Neural-network predictions for real and hypothetical materials (not first-principles results).

We ran ML-r2SCAN on NbH10C4OS2F3 [P1] and found that its r2SCAN band gap before spin-orbit correction is 2.8 eV.

We ran ML-r2SCAN on Na2BaTiO4 [I-42m] and found that its r2SCAN band gap before spin-orbit correction is 4.7 eV.

When CsYW2O8 [P-3m1] is calculated with ML-r2SCAN, the r2SCAN band gap before spin-orbit correction is 5.2 eV.

We ran ML-r2SCAN on ScTl2AgS5 [P3m1] and found that its r2SCAN band gap before spin-orbit correction is 0.3 eV.

When NaBiSe2 [R-3m] is calculated with ML-r2SCAN, the r2SCAN band gap before spin-orbit correction is 1.5 eV.

When LaCl3 [R-3] is calculated with ML-r2SCAN, the r2SCAN band gap before spin-orbit correction is 4.7 eV.

When MgCd2I6 [C2/m] is calculated with ML-r2SCAN, the r2SCAN band gap before spin-orbit correction is 2.8 eV.

When SrCeAg2Br8 [P-1] is calculated with ML-r2SCAN, the r2SCAN band gap before spin-orbit correction is 0.5 eV.

When C4H16Ga2MnN4S4 [C2/c] is calculated with ML-r2SCAN, the r2SCAN band gap before spin-orbit correction is 2.5 eV.

When BiB3S6 [P1] is calculated with ML-r2SCAN, the r2SCAN band gap before spin-orbit correction is 1.4 eV.

When POF3 [P212121] is calculated with ML-r2SCAN, the r2SCAN band gap before spin-orbit correction is 7.5 eV.

When PbUCa2S6 [Pc] is calculated with ML-r2SCAN, the r2SCAN band gap before spin-orbit correction is 0.9 eV.

When LaZnAl11O19 [P63mc] is calculated with ML-r2SCAN, the r2SCAN band gap before spin-orbit correction is 5.1 eV.

When Hf3Sc3Bi3H4O13 [Pmc21] is calculated with ML-r2SCAN, the r2SCAN band gap before spin-orbit correction is 2.5 eV.

We ran ML-r2SCAN on RbH2VO4 [Fdd2] and found that its r2SCAN band gap before spin-orbit correction is 4.1 eV.

We ran ML-r2SCAN on C31H34Ge3O6P3 [P1] and found that its r2SCAN band gap before spin-orbit correction is 3.5 eV.